Hf<sub>2</sub>Si in contact with GaN(10-10)
functional: ML-r2SCAN meta-GGA
interfacial energy per unit area (γ<sub>int</sub>): -0.18 J/m²

ScIr<sub>2</sub> in contact with AlGaAs<sub>2</sub>(001)
functional: ML-r2SCAN meta-GGA
interfacial energy per unit area (γ<sub>int</sub>): 0.42 J/m²